Machine-learning estimates, not calculations

Crystal, System, Functional, Pair binding energy (Sb_Si(-1) + Cr_i(-1) → Sb_Si–Cr_i(-2)) [eV]
α-quartz SiO2, 1NN complex of a single Sb atom replacing Si with an extra Cr atom between lattice sites, surrogate HSE06, 0.76